Machine-learning estimates, not calculations

ML-predicted r²SCAN+rVV10 gives Cmcm ZrSi2(010) on I4/mcm Mo2B(101) an ideal work of separation of 4.76 J/m^2. ML-predicted r²SCAN+rVV10 gives Pm-3m AuZn(110) on I4/mmm Ca4As2O(101) (remark: this method failed a lab check: work of separation) an ideal work of separation of 1.4 J/m^2. ML-predicted r²SCAN+rVV10 gives a tetragonal Sr₄As₂O(001)/orthorhombic antiperovskite Ba₃GeO(010) stack an ideal work of separation of 0.65 J/m^2. ML-predicted r²SCAN+rVV10 predicts that an ε-Ni₃N(10-11)/hexagonal MgTe(10-10) stack (remark: this method failed a lab check: work of separation) has an ideal work of separation of 1.87 J/m^2. ML-predicted r²SCAN+rVV10 predicts that Na(110) bonded to ZnF₂(110) (rutile type) (remark: this method failed a lab check: a work of adhesion's change between two substrates) has an ideal work of separation of 1.5 J/m^2. ML-predicted r²SCAN+rVV10 gives a fluorite-type PtIn₂(111)/pyrite CoS₂(100) stack an ideal work of separation of 1.01 J/m^2. ML-predicted r²SCAN+rVV10 gives a face-centered cubic Pt(110)/hexagonal Hf(10-11) stack an ideal work of separation of 6.37 J/m^2. ML-predicted r²SCAN+rVV10 predicts that Fm-3m ZrC(100) on P4/nmm AcOCl(001) (remark: this method failed a lab check: work of separation) has an ideal work of separation of 0.39 J/m^2.